Machine-learning estimates, not calculations

At the ML-predicted DFT-HSE06 level, the complex formed by a substitutional tellurium dopant and an interstitial fluorine atom (Te_{Ge}–Fᵢ) in diamond-cubic Ge shows a binding energy of the complex for Fermi level at the valence band maximum (energy released on pairing) of 0.55 eV.
According to ML-DFT-HSE06, the complex formed by an arsenic atom occupying an indium lattice site and an arsenic atom occupying an indium lattice site (As_{In}–As_{In}) in zinc-blende InP (space group F4̄3m) (remark: shallow levels aren't counted) has a (+2/+1) defect level below the bottom of the conduction band of 0.46 eV.
According to estimated DFT-HSE06, a vacancy of Cd next to interstitial C in zinc-blende CdTe (space group F-43m) (remark: shallow levels aren't counted) has a (+2/0) defect level above the top of the valence band of 0.24 eV.
At the ML-estimated DFT-r2SCAN level, vacancy-assisted diffusion of substitutional arsenic on oxygen sites in HfO₂ (space group P2₁/c) (monoclinic, q=+1) shows a migration barrier of 2.84 eV.
According to estimated DFT-HSE06, P on B's site next to interstitial Mn in BN (space group F-43m) has a binding energy of the complex for Fermi level in the middle of the gap (energy released on pairing) of -0.54 eV.
According to estimated DFT-r2SCAN, Cd migration by the interstitial mechanism in Al2O3 (space group R-3c) (corundum, charge +2) has a migration barrier of 2.18 eV.
According to ML-DFT-HSE06, P on Ce's site next to interstitial H in ceria (CeO2) (space group Fm-3m) has a binding energy of the complex for neutral defects (energy released on pairing) of 1.72 eV.
At the ML-DFT-HSE06 level, the complex formed by a bromine atom occupying an oxygen lattice site and an interstitial carbon atom (Br_{O}–Cᵢ) in bromellite (BeO) shows a binding energy of the complex for (Br_{O}–Cᵢ)⁻³ from Br_{O}⁻¹ + Cᵢ⁻² (energy released on pairing) of 0.64 eV.
According to surrogate DFT-HSE06, the complex formed by a gallium atom occupying a zirconium lattice site and an antimony atom occupying a zirconium lattice site (Ga_{Zr}–Sb_{Zr}) in monoclinic ZrO₂ (remark: shallow levels aren't counted) has a (0/-2) defect level above the top of the valence band of 3.72 eV.
According to ML-DFT-HSE06, the complex formed by an yttrium atom occupying an indium lattice site and an interstitial fluorine atom (Y_{In}–Fᵢ) in bixbyite In₂O₃ (space group Ia3̄) (remark: shallow levels aren't counted) has a (0/-1) defect level below the bottom of the conduction band of 1.62 eV.
According to estimated DFT-r2SCAN, migration of the tantalum interstitial in SiC (space group P6₃mc) (4H, q=+5) has a migration barrier of 2.2 eV.
At the surrogate DFT-HSE06 level, the complex formed by a tellurium atom occupying an oxygen lattice site and a tellurium atom occupying an oxygen lattice site (Te_{O}–Te_{O}) in alpha-quartz GeO₂ shows a binding energy of the complex for (Te_{O}–Te_{O})⁺⁴ from Te_{O}⁺² + Te_{O}⁺² (energy released on pairing) of 0.1 eV.
According to ML-estimated DFT-HSE06, the complex formed by a hafnium atom occupying an aluminum lattice site and a manganese atom occupying an aluminum lattice site (Hf_{Al}–Mn_{Al}) in wurtzite AlN (space group P6₃mc) has a binding energy of the complex for neutral defects (energy released on pairing) of 3.4 eV.
At the estimated DFT-HSE06 level, the complex formed by a scandium atom occupying a silicon lattice site and interstitial oxygen (Sc_{Si}–Oᵢ) in quartz (SiO₂) (space group P3₂21) shows a binding energy of the complex for Fermi level at the conduction band minimum (energy released on pairing) of -0.97 eV.
At the ML-DFT-HSE06 level, Mg on Mo's site next to interstitial Mn in 2H-MoS2 (space group P63/mmc) shows a binding energy of the complex for (Mg_{Mo}–Mnᵢ)⁺¹ from Mg_{Mo}⁻¹ + Mnᵢ⁺² (energy released on pairing) of 1.83 eV.
At the ML-predicted DFT-HSE06 level, the complex formed by a boron atom occupying a gallium lattice site and a boron atom occupying a gallium lattice site (B_{Ga}–B_{Ga}) in wurtzite GaN (space group P6₃mc) shows a binding energy of the complex for (B_{Ga}–B_{Ga})⁺¹ from B_{Ga}⁰ + B_{Ga}⁺¹ (energy released on pairing) of 0.51 eV.
According to surrogate DFT-HSE06, the complex formed by an indium atom occupying a gallium lattice site and a tungsten atom occupying a gallium lattice site (In_{Ga}–W_{Ga}) in beta-Ga₂O₃ (space group C2/m) has a binding energy of the complex for neutral defects (energy released on pairing) of -0.01 eV.
According to ML-predicted DFT-HSE06, the complex formed by a substitutional silver dopant and a substitutional silver dopant (Ag_{Si}–Ag_{Si}) in Si-I (remark: shallow levels aren't counted) has a (0/-1) defect level below the bottom of the conduction band of 0.46 eV.
At the ML-predicted DFT-HSE06 level, the complex formed by an interstitial hydrogen atom and an interstitial potassium atom (Hᵢ–Kᵢ) in zinc-blende SiGe (space group F4̄3m) (modeled as an ordered alloy) shows a binding energy of the complex for neutral defects (energy released on pairing) of 1.61 eV.
At the ML-estimated DFT-HSE06 level, the complex formed by a hafnium atom occupying a silicon lattice site and a tin atom occupying a silicon lattice site (Hf_{Si}–Sn_{Si}) in β-Si₃N₄ (remark: shallow levels aren't counted) shows a (0/-2) defect level below the bottom of the conduction band of 1.79 eV.
According to ML-estimated DFT-HSE06, the complex formed by a lanthanum atom occupying a gallium lattice site and an interstitial vanadium atom in ZB GaAs (remark: shallow levels aren't counted) has a (+2/+1) defect level above the top of the valence band of 0.4 eV.
At the ML-estimated DFT-r2SCAN level, migration of the carbon interstitial in GaP (space group F4̄3m) (zinc-blende, q=-2) shows a migration barrier of 1.14 eV.
According to ML-estimated DFT-HSE06, In on Y's site next to interstitial C in cubic Y2O3 (space group Ia-3) (remark: shallow levels aren't counted) has a (-2/-3) defect level above the top of the valence band of 5.62 eV.
At the surrogate DFT-HSE06 level, the complex formed by a calcium atom occupying a silicon lattice site and a selenium atom occupying a nitrogen lattice site (Ca_{Si}–Se_{N}) in Si₂N₂O (space group Cmc2₁) shows a binding energy of the complex for (Ca_{Si}–Se_{N})⁰ from Ca_{Si}⁻¹ + Se_{N}⁺¹ (energy released on pairing) of 1.77 eV.
According to ML-DFT-r2SCAN, migration of the bromine interstitial in SnO₂ (space group P4₂/mnm) (rutile, q=+3) has a migration barrier of 1.19 eV.
According to ML-predicted DFT-HSE06, the complex formed by a magnesium atom occupying a lanthanum lattice site and a phosphorus atom occupying a lanthanum lattice site (Mg_{La}–P_{La}) in hexagonal La₂O₃ (space group P3̄m1) (remark: shallow levels aren't counted) has a (+1/-1) defect level above the top of the valence band of 3.9 eV.
According to surrogate DFT-r2SCAN, migration of the germanium interstitial in GaSb (space group F4̄3m) (zinc-blende, q=0) has a migration barrier of 0.56 eV.
According to surrogate DFT-HSE06, S on O's site next to Sb on Hf's site in HfZrO4 (space group Pc) (an ordered alloy) has a binding energy of the complex for neutral defects (energy released on pairing) of 0.48 eV.
According to estimated DFT-HSE06, the complex formed by an antimony atom occupying a calcium lattice site and an interstitial lithium atom (Sb_{Ca}–Liᵢ) in CaF₂ (space group Fm3̄m) (remark: shallow levels aren't counted) has a (0/-2) defect level above the top of the valence band of 8.02 eV.
At the estimated DFT-r2SCAN level, Ti migration by the vacancy mechanism in BAs (space group F-43m) (zinc-blende, on B's site, paired with a vacancy of B, charge 0) shows a migration barrier of 3.94 eV.
According to ML-estimated DFT-HSE06, Hf on Si's site next to Mn on Zr's site in ZrSiO4 (space group I41/amd) has a binding energy of the complex for (Hf_{Si}–Mn_{Zr})⁻¹ from Hf_{Si}⁰ + Mn_{Zr}⁻¹ (energy released on pairing) of 0.37 eV.
At the ML-predicted DFT-HSE06 level, the complex formed by a cadmium atom occupying a hafnium lattice site and an interstitial vanadium atom in HfSiO₄ (space group I4₁/amd) shows a binding energy of the complex for (Cd_{Hf}–vanadiumᵢ)⁰ from Cd_{Hf}⁻² + vanadiumᵢ⁺² (energy released on pairing) of 2.5 eV.